Estimated by a model fitted to DFT

monoclinic Ga2O3, F_i-Fe_i complex
functional: estimated HSE06
remark: shallow levels aren't counted
+2/+1 charge-state transition energy above the VBM: 0.49 eV